ML estimates for materials that may not exist (not first-principles results):

Crystal  Symmetry  Case  Method  Remark  Result
hexagonal B7C5Hf9Ru6(10-12) surface  P63/mmc, no. 194  -  an ML model of the study of adsorption in HSE06 (starting from r2SCAN's structures)  -  hybrid-DFT (HSE06) adsorption energy for *S -3.2 eV
hexagonal Nb2AlC(0001) covered by rutile RuO2(100)  -  -  ML-r2SCAN+rVV10  this method failed a lab check  work of separation 5.6 J m⁻²
LaNb2N2  Immm  neutral N vacancy, N-rich  ML-r2SCAN  -  formation enthalpy 3.7 eV
Al0.3125Ga0.6875P/GaAs on Hg0.1875Zn0.8125S(001)  -  -  ML-HSE06+SOC  this method failed a lab check  valence band offset (Al0.3125Ga0.6875P relative to GaAs) -0.8 eV
Cu(110)/single-layer GeSe  -  -  ML-r2SCAN+rVV10  -  work per unit area to rigidly separate the interface 1.8 J m⁻²
Ra5Ge3O11  C2/m  neutral O vacancy, O-rich  ML-HSE06  -  formation enthalpy 3.3 eV
amorphous Si0.67Mg0.28Y0.05O0.88N0.54  -  -  ML-HSE06  a learned potential made the glass  estimated bandgap energy with band tails included 4.3 eV
amorphous Sn50In41Zn9 oxide  -  -  ML-r2SCAN+rVV10  a learned potential made the glass  ρ 6.7 g/cm³
cubic MgTe2(100) on top of cubic Ba2MgWO6(110), coincidence cell 2  -  -  ML-r2SCAN+rVV10 with HSE06 band edges  -  valence band offset (MgTe2 relative to Ba2MgWO6) 2.9 eV
triclinic CsLuMnO3  P-1, no. 2  -  ML-HSEsol  -  estimated bandgap energy 3.0 eV
orthorhombic CoIn2Sc5  Pbam, no. 55  -  ML-r2SCAN  -  plasma frequency 1.9 eV
rhombohedral BaTi(BO3)2 (barium titanium borate)  R-3, no. 148  (0001) facet, from the bulk band edges  ML-r2SCAN  -  IP 4.2 eV